Estimated by a model fitted to DFT

Within surrogate r²SCAN+rVV10, tetragonal diiron boride (001) on a CsCl-type LiTl(110) substrate is found to have a separation work of 2.13 J/m^2. Within surrogate r²SCAN+rVV10, Mo(110) on HfO2(110) (polar orthorhombic hafnia structure) (remark: this method failed a lab check: a work of adhesion's change between two substrates) is found to have an ideal work of separation (W_sep) of 1.97 J/m^2. Within surrogate r²SCAN+rVV10, P-31m PbSb2O6(10-12) on Pm-3m Ca3SnO(110) is found to have a separation work of 2.48 J/m^2. Within surrogate r²SCAN+rVV10, tetragonal tetrapalladium sulfide (100) on an orthorhombic sodium tetrafluoroaluminate (010) substrate (remark: this method failed a lab check: work of separation) is found to have a separation work of 0.52 J/m^2. monoclinic niobium diarsenide (201̄) on a cubic Ta₃Al₂C(100) substrate was studied in surrogate r²SCAN+rVV10, where its separation work equals 2.88 J/m^2. cubic FeCo(110) on a cubic ZrIr₃(110) substrate was studied in surrogate r²SCAN+rVV10, where its separation work equals 5.02 J/m^2. cubic scandium fluoride (110) on a rhombohedral SmSI(0001) substrate was studied in surrogate r²SCAN+rVV10, where its separation work equals 0.2 J/m^2. Within surrogate r²SCAN+rVV10, bcc niobium(100) on a CdSb-type zinc monoarsenide (100) substrate (remark: this method failed a lab check: work of separation) is found to have a separation work of 3.33 J/m^2. Within surrogate r²SCAN+rVV10, tantalum nitride (101̄0) [P6̄m2] on a tetragonal CoGa₃(001) substrate is found to have a separation work of 2 J/m^2. Within surrogate r²SCAN+rVV10, the calcium(001)–YB-terminated yttrium diboride (112̄1) interface (remark: this method has passed no lab check, and failed one on pairs that react) is found to have an ideal work of separation (W_sep) of 1.77 J/m^2. Within surrogate r²SCAN+rVV10, silica(100) [P4₁2₁2] on a cubic silver bromide (110) substrate is found to have a separation work of 1.09 J/m^2. Cmcm TaB(001) on Fm-3m MgO(100) was studied in surrogate r²SCAN+rVV10 (remark: this method failed a lab check: work of separation), where its separation work equals 1.61 J/m^2.